1. amorphous SiSrON (23.6 at.% Si, 18.5 at.% Sr, 42.3 at.% O and 15.6 at.% N): ML-DFT-r2SCAN (remark: a learned potential made the glass) estimated band gap (tail states included) 3.17 eV
2. amorphous As85Mg9Al6 oxynitride with 9% N: ML-DFT-r2SCAN (remark: a learned potential made the glass) estimated band gap (tail states included) 2.89 eV
3. amorphous Te11S89: ML-DFT-HSE06 (remark: a learned potential made the glass) estimated gap without tail states 2.66 eV
4. amorphous As–Sb–Te (44 at.% As, 6 at.% Sb and 50 at.% Te): ML-DFT-HSE06 (remark: a learned potential made the glass) estimated gap without tail states 1.32 eV
5. amorphous Ge–As–Se–S (13 at.% Ge, 40 at.% As, 17 at.% Se and 30 at.% S): ML-DFT-HSE06 (remark: a learned potential made the glass) estimated gap without tail states 2.26 eV
6. amorphous tantalum aluminum silicon oxide (Al/(Ta+Al+Si) = 0.35, Si/(Ta+Al+Si) = 0.25): ML-DFT-r2SCAN (remark: a learned potential made the glass) estimated band gap (tail states included) 3.75 eV
7. amorphous As79Sr21 oxynitride with 37% N: ML-DFT-HSE06 (remark: a learned potential made the glass) estimated band gap (tail states included) 3.35 eV
8. amorphous Ga–Sb–Se–S (15 at.% Ga, 20 at.% Sb, 32 at.% Se and 33 at.% S): ML-DFT-HSE06 (remark: a learned potential made the glass) estimated gap without tail states 1.93 eV
9. amorphous magnesium lanthanum tantalum oxide (La/(Mg+La+Ta) = 0.4, Ta/(Mg+La+Ta) = 0.06): ML-DFT-HSE06 (remark: a learned potential made the glass) estimated band gap (tail states included) 4.75 eV
10. amorphous Ga26Ge20Sb5Te39S10: ML-r2SCAN+D3 (remark: a learned potential made the glass) estimated gap without tail states 1.28 eV
11. amorphous silicon scandium aluminum oxide (Sc/(Si+Sc+Al) = 0.32, Al/(Si+Sc+Al) = 0.15): ML-DFT-r2SCAN (remark: a learned potential made the glass) estimated band gap (tail states included) 4.30 eV
12. amorphous MgSiON (23.6 at.% Mg, 20.9 at.% Si, 35.5 at.% O and 20 at.% N): ML-DFT-HSE06 (remark: a learned potential made the glass) estimated band gap (tail states included) 4.02 eV